Machine-learning estimates, not calculations

compound	space group	case	functional	result
C-type yttria	-	B_Y-N_O pair	ML-estimated HSE06	pair binding energy for (B_Y–N_O)³⁺ from B_Y⁰ + N_O³⁺ (energy cost of separating the pair) 2.81 eV
gallium nitride	-	Mg_Ga-Hᵢ pair	surrogate HSE06	pair binding energy for (Mg_Ga–Hᵢ)⁰ from Mg_Ga⁻ + Hᵢ⁺ (energy cost of separating the pair) 1.12 eV
HfO2	Pca21	vacancy of Hf next to interstitial Fe	ML-HSE06	pair binding energy for (Vac_Hf–Feᵢ)²⁺ from Vac_Hf⁻ + Feᵢ³⁺ (energy cost of separating the pair) 3.78 eV
zinc-blende boron arsenide	-	Mg_B-Hᵢ pair	ML-predicted HSE06	pair binding energy for neutral defects (energy cost of separating the pair) 1.93 eV
wurtzite ZnO	-	boron-for-zinc substitution complexed with a carbon-for-oxygen substitution	ML-HSE06	pair binding energy for (B_Zn–C_O)⁰ from B_Zn⁺ + C_O⁻ (energy cost of separating the pair) 1.3 eV
α-aluminum oxide	-	W_Al-Zr_Al pair	surrogate HSE06	pair binding energy for Fermi level at the conduction band minimum (energy cost of separating the pair) 1.36 eV
tetragonal germania	-	Cd_Ge-N_O pair	ML-predicted HSE06	pair binding energy for neutral defects (energy cost of separating the pair) 1.07 eV
indium phosphide	-	Mn_In-Vac_In pair	estimated HSE06	pair binding energy for (Mn_In–Vac_In)⁺ from Mn_In⁺ + Vac_In⁰ (energy cost of separating the pair) 0.35 eV